TiN(001)/Nb₂O₅(111) interface | ML-r2SCAN+rVV10 with HSE06 band edges | Schottky barrier height for electrons 0.40 eV
Zn(0001) on NaF(001) (rock salt structure) | ML-r2SCAN+rVV10 with HSE06 band edges | Schottky barrier height for electrons 3.72 eV
Au(111)/PbO(001) interface | ML-r2SCAN+rVV10 with HSE06 band edges | Schottky barrier height for electrons 1.05 eV
NiAl(110)/Sc₂Si₂O₇(110) interface | ML-r2SCAN+rVV10 with HSE06 band edges | Schottky barrier height for electrons 1.79 eV
Ir(111)/4H-type SiC(101̄0) interface | ML-r2SCAN+rVV10 with HSE06 band edges | Schottky barrier height for electrons 1.94 eV
In(101) on SrMoO4(001) (scheelite structure) | ML-r2SCAN+rVV10 with HSE06 band edges | Schottky barrier height for electrons 0.75 eV
Pd(001)/Ta₂O₅(100) interface | ML-r2SCAN+rVV10 with HSE06 band edges | Schottky barrier height for electrons 1.10 eV
Ta(110)/LiAlO₂(100) interface | ML-r2SCAN+rVV10 with HSE06 band edges | Schottky barrier height for electrons 1.99 eV